Formula	Space group	Method	VB1–VB2 splitting in the spin channel of the VBM [eV]
Ca2SmMoO6	P21/c	ML-r²SCAN+U	0.000
MnInF5	C2/c	ML-r²SCAN+U	0.430
K3Sr2ZrUS8	P1	ML-r²SCAN+rVV10	0.589
FeAlS3	C2/m	ML-r²SCAN+rVV10	0.113
Fe6Te2P3Br2O20	P21/c	ML-r²SCAN+U+rVV10	0.006
Tl6NiZrS8	P-43m	ML-r²SCAN+rVV10	0.019
CsKCeBr6	P21	ML-r²SCAN+U	0.000
FeAgMgF7	P21/c	ML-DFT (r2SCAN)	0.002
Ra5Sr4Mn2P2S16	Cc	ML-r²SCAN+rVV10	0.007
K2Mn3S4	Ibam	ML-r²SCAN+rVV10	0.013
Gd3BeSbO8	Ima2	ML-DFT (r2SCAN)	0.020
Mn5Ti(VO4)6	P1	ML-r²SCAN+U	0.191
Ba4Cu2Sc2O9	Fmmm	ML-DFT (r2SCAN)	0.007
Na2AgReF8	Cmmm	ML-DFT (r2SCAN)	0.199
CsCo(SeO4)2	C2/m	ML-r²SCAN+U	0.085
Cs3MnBr5	I4/mcm	ML-r²SCAN+U+rVV10	0.000